These calculated values have been blurred a little, so none is exact

monoclinic ZrO2 (P21/c), N on O's site next to Y on Zr's site; approximate HSE06; binding energy (positive if they attract) (N_O(+5) + Y_Zr(-1) → N_O–Y_Zr(+4)) 1.12 eV
α-Al2O3, Mg_Al substitutional defect as a nearest neighbour of an empty O lattice site; approximate HSE06; binding energy (positive if they attract) (between neutral defects) 4.42 eV